All results below come from a machine-learned surrogate that estimates what the named method would give; none is a calculation or measurement. Some random noise has been added.

If you need the dopant segregation energy (positive if the dopant prefers the semiconductor interior to every interface site) for the copper interstitial sitting between the V (bcc) film and the Si (110) surface (remark: an idealized interface), surrogate r2SCAN gives about -1.2 eV.
When a single magnesium atom replacing Si at the interface between Ta0.6Si0.4O2.3 and Si (100) (remark: an idealized interface; a learned potential made the glass) is treated with surrogate r2SCAN, the interface segregation energy (lowest-energy interface site minus semiconductor bulk site) is -1.7 eV.
The surrogate r2SCAN data give the interface segregation energy (lowest-energy interface site minus semiconductor bulk site) for selenium occupying one Si site at the interface that SiGe (110) forms with Hf5Si3 (remark: an idealized interface) as -2.64 eV.
For reference, the surrogate r2SCAN+rVV10 relaxed separation work (lower of the values for leaving the impurity on the film or on the substrate) for TaSi2 (11-21) (C40 type) covered first with boron at 9.6 atoms per nm² and then with Au (111) (remark: this method has passed no lab check, and failed one on pairs that react) is 2.3 J/m².
Result for a silver interstitial defect neighboring substitutional silicon on the oxygen site in C-type yttrium(III) oxide, surrogate HSE06 level, pair binding energy for neutral pair from neutral constituents (positive = bound): 3.9 eV.
Using surrogate HSE06, we find that the incremental interstitial binding energy for interstitial zirconium held at a vacant site bordered by three Al in substitutional positions in diamond-cubic Ge (Fd-3m) (remark: all defects neutral) is about 2.4 eV.
According to surrogate r2SCAN+rVV10, the work of separation for an overlayer of Pb (111) on TaN (10-10) (tungsten carbide structure) with 9.5 atoms of oxygen per square nanometre at the buried interface (remark: this method has passed no lab check, and failed one on pairs that react) equals 1.1 J/m².
The surrogate r2SCAN data give the relaxed separation work for the Ag (111)/ZrO2 (001) (tetragonal zirconia structure) interface with 8.5 atoms of sulfur per square nanometre (remark: not checked against measurements) as 0.0 J/m².
For a single beryllium atom replacing Ge sitting between the Hf5Si3 film and the Ge (111) surface (remark: an idealized interface), the surrogate r2SCAN segregation energy (best interface site versus semiconductor bulk, negative values favour pile-up) is -1.4 eV.
In this work, the work of separation (relaxed, with the impurity staying on whichever surface gives the lower energy) for the Bi (0001)/YOF (0001) (rhombohedral oxyfluoride type) boundary decorated with 3.6 atoms of chlorine per square nanometre (remark: not checked against measurements) at the surrogate r2SCAN level is about 0.11 J/m².
The surrogate r2SCAN number for the relaxed adhesion energy (work per area to split the interface, minimized over which surface keeps the impurity) of an interface holding 5.4e14 atoms/cm² of oxygen between In (101) and ZrO2 (111) (baddeleyite structure) (remark: not checked against measurements) is 1.1 J/m².
The surrogate HSE06 value of the binding energy (neutral defects, positive means attraction) for Cd on Si's site next to Hf on Ge's site in zinc-blende SiGe (F-43m, an ordered alloy) is 0.6 eV.
The energy of segregation (dopant at the optimal interface site minus dopant in the semiconductor) obtained with surrogate r2SCAN for one tantalum atom in an interstitial position placed at the NbGe2-on-Si (111) interface (remark: an idealized interface) is about -1.5 eV.
